Output of a DFT surrogate for materials that may not exist (not first-principles results):

Cu4HfTiO8 (space group Cmmm) by ML-r²SCAN → compression modulus 167 GPa